cadmium fluoride (111)/tin disulfide (0001) heterojunction by ML-r2SCAN+rVV10 with HSE06 band edges → conduction offset (film less substrate) 1.02 eV
Hf2 Li3 P2 Si3 Yb3 Zr4 [P-1, No. 2] by ML-DFT (r2SCAN) → bulk over shear modulus 1.48